Immm LiC(112) on P4/nmm NdOCl(001) by ML-r2SCAN+rVV10 with HSE06 band edges (remark: 4f levels left out) → valence band step from the substrate to the film 1.10 eV
Rh₅Si₂ (R3m) by ML-r2SCAN → E_form -0.58 eV/atom